Estimates, from a fitted model

Each compound, then its ML-estimated volume per atom [Å³]
K3Na6YC3S12 is 23.8
AsC3S3NCl11 is 25.2
Y3Pt20P6 is 15.80
Ba6Lu2Mo3O18 is 14.69
Cu2SnPbS4 (P21/c) is 21.7
CuMnP4S12 is 22.6
K2LaF5 (Pnma) is 16.91
EuCoGe is 20.1
B7Se3N5Cl12 is 21.1
SrCaMn2O4 is 13.23
Rh0.7In3.3Ti3O12 is 11.22
K3AsTeO15 is 16.85
NaBH6C4N2F4 is 10.39
Li4Be(NH2)6 is 8.20
Rb2HClO is 23.9
SBO(AsO4) is 12.94
LiSClO3 is 16.63
TmCo2Sn is 16.21
Na9Cd3P8O28F is 12.62
Dy0.95Te0.05P is 23.0
As3CuO8 is 11.25
Ba2CrCdO6 is 14.98
SrSiWO6 is 13.09
KCdAs is 27.7
BaHg(IO3)4 is 16.63
Li2Mo2CoO8 is 11.83
NiPt3 is 14.11
AlH14C6NCl2O5 is 10.43
Yb5Ga17Fe4Si6 is 16.81
BI6BrO2F4 is 25.6
Si0.96Ge0.04O2 is 12.88
MnPb2S4 is 23.6